Approximate values: calculated results with some random noise added.

Applied to substitutional In on Si site 4 of plane 2, with 4 Si nearest neighbors, in sample 3 of an amorphous Ti$_{0.33}$Si$_{0.67}$ contact to Si, approximate HSE06 + SOC gives the segregation energy ΔE$_{seg}$ vs. bulk as about -1.41 eV.
For a system consisting of P for Ge in the film (site 11, with 6 Ti and 2 Si as neighbours) at a contact of amorphous Ti0.50(Si,Ge)0.50 on Si0.5Ge0.5, sample 10, the approximate r2SCAN (VASP, relaxed, k points: 4) segregation energy ΔE$_{seg}$ vs. bulk is -1.2 eV.
The segregation energy ΔE$_{seg}$ vs. bulk for As_Ge on the film side of the a-Ti$_{0.33}$(Si,Ge)0.67/Si$_{0.5}$Ge$_{0.5}$ contact (sample 2, site 5, neighbors: 5 Ti + 1 Ge + 1 Si), according to approximate r2SCAN (Ansatz, on VASP's structure, k points: 4), is about -1.1 eV.
Method: approximate r2SCAN (VASP, relaxed); property: segregation energy ΔE$_{seg}$ vs. bulk; structure: substitutional In on Si site 2 of plane 3, with 4 Si nearest neighbors, in sample 10 of an amorphous Ti$_{0.50}$Si$_{0.50}$ contact to Si; value: about -1.21 eV.
The segregation energy ΔE$_{seg}$ vs. bulk for Sb for Si in plane 1 (site 4, with 3 Ti, 1 Ge and 2 Si as neighbours) at a contact of amorphous Ti0.50(Si,Ge)0.50 on Si0.5Ge0.5, sample 21, according to approximate r2SCAN (VASP, relaxed, spin orbit: False), is -1.4 eV.
The approximate HSE06 + SOC number for the segregation energy ΔE$_{seg}$ vs. bulk of substitutional Al on Si site 1 (1 Ti and 4 Si neighbors) in layer 2 of the a-Ti$_{0.50}$Si$_{0.50}$/Si interface (sample 7) is -1.26 eV.
Approximate HSE06 + SOC predicts the segregation energy ΔE$_{seg}$ vs. bulk for As_Si in the film at the a-Ti$_{0.50}$Si$_{0.50}$/Si interface (sample 1, site 8, neighbors: 7 Ti, 1 Si) to be -1.18 eV.
For substitutional B on Si site 1 of plane 4, with 4 Si nearest neighbors, in sample 5 of an amorphous Ti$_{0.50}$Si$_{0.50}$ contact to Si, the segregation energy ΔE$_{seg}$ vs. bulk expected from approximate r2SCAN (Ansatz, on VASP's structure) is about -0.8 eV.
The approximate HSE06 + SOC prediction for the segregation energy ΔE$_{seg}$ vs. bulk of As for Si in the film (site 9, with 6 Ti and 3 Si as neighbours) at a contact of amorphous Ti0.50Si0.50 on Si, sample 1 is -1.00 eV.
The segregation energy ΔE$_{seg}$ vs. bulk obtained with approximate r2SCAN (VASP, unrelaxed, spin orbit: False) for Sn for Si in the film (site 1, with 4 Ti and 3 Ge as neighbours) at a contact of amorphous Ti0.62(Si,Ge)0.38 on Si0.5Ge0.5, sample 3 is about 0.42 eV.
The approximate r2SCAN (Ansatz, on VASP's structure) number for the segregation energy ΔE$_{seg}$ vs. bulk of B substituting for Ge in the film of an amorphous Ti$_{0.50}$(Si,Ge)0.50 contact on Si$_{0.5}$Ge$_{0.5}$ (site 3, 5 Ti and 2 Ge neighbors, sample 3) is about 0.3 eV.
Based on approximate HSE06 + SOC, the segregation energy ΔE$_{seg}$ vs. bulk for B for Si in plane 5 (site 1, with 4 Si as neighbours) at a contact of amorphous Ti0.50Si0.50 on Si, sample 23 is estimated at -0.45 eV.
The value we adopt for the approximate HSE06 + SOC segregation energy ΔE$_{seg}$ vs. bulk of P for Si in plane 1 (site 3, with 6 Ti and 2 Si as neighbours) at a contact of amorphous Ti0.50Si0.50 on Si, sample 11 is -0.88 eV.
The approximate HSE06 (VASP, unrelaxed) value of the segregation energy ΔE$_{seg}$ vs. bulk for substitutional Al on Si site 1 (1 Ge and 3 Si neighbors) in layer 4 of the a-Ti$_{0.50}$(Si,Ge)0.50/Si$_{0.5}$Ge$_{0.5}$ interface (sample 3) is -0.13 eV.
Note on boron incorporated interstitially in an amorphous Ti$_{0.50}$Si$_{0.50}$ film contacting Si (site 3 of sample 6, with 1 titanium and 2 silicon neighbors): segregation energy ΔE$_{seg}$ vs. bulk with approximate r2SCAN (VASP, unrelaxed) is about 0.12 eV.
The short answer is that the approximate HSE06 + SOC segregation energy ΔE$_{seg}$ vs. bulk for substitutional As on Si site 1 (3 Ge and 1 Si neighbors) in layer 4 of the a-Ti$_{0.50}$(Si,Ge)0.50/Si$_{0.5}$Ge$_{0.5}$ interface (sample 7) is about -0.7 eV.
Next is Sb for Si in plane 1 (site 1, with 1 Ti, 2 Ge and 2 Si as neighbours) at a contact of amorphous Ti0.50(Si,Ge)0.50 on Si0.5Ge0.5, wide sample 3, where approximate r2SCAN (VASP, relaxed) puts the segregation energy ΔE$_{seg}$ vs. bulk at -0.5 eV.
In this work, the segregation energy ΔE$_{seg}$ vs. bulk for S for Ge in the film (site 3, with 4 Ti and 3 Si as neighbours) at a contact of amorphous Ti0.50(Si,Ge)0.50 on Si0.5Ge0.5, wide sample 3 at the approximate HSE06 + SOC level is about -2.3 eV.
